| crystal | space group | case | method | remark | result |
|---|---|---|---|---|---|
| Ba3Sr11Zn3 | No. 166 | - | ML-r2SCAN meta-GGA | - | plasma frequency 1.40 eV |
| YCuP | P63/mmc | - | ML-r2SCAN meta-GGA | - | resistivity at 300 K 29.9 μΩ cm |
| PuTl4Ag5F12 | No. 157 | - | ML-r2SCAN meta-GGA | - | predicted band gap 0.77 eV |
| IrSbBr6 | C2 | (001) surface | ML-r2SCAN+rVV10 | - | ionization potential 6.28 eV |
| Sr3BiO3Cl3 | P21/c | - | ML-r2SCAN meta-GGA | - | shear modulus 17.6 GPa |
| LiCa2Ge2N3 (131) | No. 15 | - | ML-r2SCAN meta-GGA | - | ionization potential 3.46 eV |
| Bi(01-12)/MoS2 monolayer junction | - | - | ML-r2SCAN+rVV10 | - | unrelaxed work of separation 0.36 J/m² |
| Nd6OsSe2 | No. 189 | - | ML-r2SCAN+rVV10 | - | bulk modulus 61 GPa |
| ordered CdSiAg2Te2Se1.5S0.5 | No. 1 | In_Cd, at the defect's most favorable μ limit | ML-r2SCAN with HSE06 band edges | further charges may be stable | formation energy with Fermi level in mid gap 0.49 eV |
| Ba2Ni2Rh (01-12) | No. 164 | - | ML-r2SCAN meta-GGA | - | work function 2.50 eV |
| wolframite InNbO4 | - | Nb_i | ML-DD-RSH-CAM | further charges may be stable | transition level above valence band (+1/0) 4.64 eV |
| InGaSb2 channel with a Nb0.9Si0.1O2.45 dielectric | - | - | ML-r2SCAN with hybrid band edges | a learned potential made the glass; this method failed a lab check | electron barrier 1.41 eV |